Values estimated by a neural network for materials that may not exist (not first-principles results):

TaN(100)/phosphorene monolayer junction by ML-r2SCAN+rVV10 -> work of separation without relaxation 3.0 J m-2
As(0001)/BiOBr monolayer junction by ML-r2SCAN+rVV10 -> work of separation without relaxation 0.2 J m-2
Ti3C2Cl2/SnO monolayer junction by ML-r2SCAN+rVV10 -> work of separation without relaxation 0.2 J m-2
Sn(100)/WSSe monolayer (S side down) junction by ML-r2SCAN+rVV10 -> work of separation without relaxation 0.4 J m-2